Neural-network predictions for possibly hypothetical materials (not first-principles results)

- YKO2 [R-3m]: ML-GW (G0W0@r2SCAN) estimated energy gap 6.53 eV